Machine-learning estimates for known or invented materials (not simulated directly)

| Crystal | Space group | System | Theory | Result |
|---|---|---|---|---|
| Na2YScTe4 | P-3m1 | - | ML-r2SCAN+rVV10 | average LTC at 300 K excluding isotope scattering, from r2SCAN Boltzmann transport calculations 2.35 W/(m·K) |
| NiSn(PO4)2 | C2/m, monoclinic | T = 300 K | ML-r²SCAN | isotope-pure lattice thermal conductivity (LTC) 8.8 W/(m·K) |
| SrB2O3(OH)2 | P2/c | at 300 K | ML-r²SCAN | isotope-pure lattice thermal conductivity (LTC) 3.3 W/(m·K) |
| Cs3SbSe4 | R3c | at 300 K | ML-r2SCAN+rVV10 | isotope-pure lattice thermal conductivity (LTC) 0.250 W/(m·K) |
| BeCrCu3O7 | Pmm2, orthorhombic | T = 300 K | ML-r2SCAN+rVV10 | isotope-pure lattice thermal conductivity (LTC) 6.0 W/(m·K) |
| Mn2ZrPtO6 | C2, monoclinic | T = 300 K | ML-r2SCAN+U | isotope-pure lattice thermal conductivity (LTC) 5.6 W/(m·K) |
| Hg3V3N7 | P2/c, monoclinic | T = 300 K | ML-r²SCAN | isotope-pure lattice thermal conductivity (LTC) 3.9 W/(m·K) |
| Ba5Al2As6 | Pbam, orthorhombic | T = 300 K | ML-r²SCAN | isotope-pure lattice thermal conductivity (LTC) 1.82 W/(m·K) |